According to ML-r²SCAN+rVV10, SrBrCl (space group Pnma) has a shear modulus G of 16.1 GPa. At the ML-r²SCAN level, In4Cd2Y (space group P4/mmm) shows a shear modulus G of 23.3 GPa. According to ML-r²SCAN+rVV10, HfSeI (space group P4_2/mmc) has a shear modulus G of 30.9 GPa. At the ML-r²SCAN level, TaMg3 (space group P-3c1) shows a shear modulus G of 33.0 GPa. According to ML-r²SCAN+rVV10, TaSrO2 (space group P42nm) has a shear modulus G of 86 GPa. At the ML-r²SCAN level, PdTe5 (space group P2/m) shows a shear modulus G of 17.2 GPa. According to ML-r²SCAN+rVV10, Bi8ScY3Te12 (space group P-3m1) has a shear modulus G of 17.0 GPa. At the ML-r²SCAN+rVV10 level, Na3VGa2Se8 (space group P1) shows a shear modulus G of 9.2 GPa.